At the ML-r²SCAN level, a-HfSiO4 with a W3N metal gate (remark: a learned potential made the glass) shows an unrelaxed W_sep of 1.43 J m-2.
According to ML-r²SCAN, crystalline Zn on amorphous Al2O3 (remark: a learned potential made the glass) has an unrelaxed W_sep of 0.62 J m-2.